Predictions of a model fitted to DFT for known or invented materials (not simulated directly):

| crystal | space group | method | result |
|---|---|---|---|
| Ba₂Zn₂Bi₂O | P6₃/mmc, hexagonal | ML-DFT (r2SCAN) | K/G 1.60 |
| Y5Os2Si2Sb2O3Br | Amm2 | ML-r²SCAN+rVV10 | energy of cohesion 6.30 eV/atom |